Approximate values from a learned model for real and hypothetical materials:

KMnHTe (P1)
functional: ML-r²SCAN+rVV10
formation energy: -0.60 eV/atom

Co2GaGe (P6_3mc, hexagonal)
functional: ML-DFT (r2SCAN)
formation energy: -0.07 eV/atom